Learned estimates of DFT results for known or invented materials.

tetragonal SnK5O2I (space group P4/mmm, #123) was studied in ML-r2SCAN+rVV10 shifted to the HSE06 gap, where its direct absorption at 589 nm equals 4.1 per μm.

CaHf3O4F6 (space group Fm-3m) was studied in ML-r2SCAN+SOC, where its r2SCAN gap with the coupling equals 5.76 eV.

Within ML-r2SCAN, Y4P6Ru6Se2S3 (space group P2/m) is found to have a resistivity times mean free path of 38.0 ×10⁻¹⁶ Ω m².

Within ML-r2SCAN, orthorhombic Ir6Ni4Y15 (space group Cmmm, #65) is found to have a density of 7.84 g/cm³.